Predictions of a model fitted to DFT for real and hypothetical materials

Within ML-DFT-r2SCAN, Ta₅Si₃Mn (#193) is found to have an avg. Im ε_inter for λ from 800 to 2500 nm of 45.7.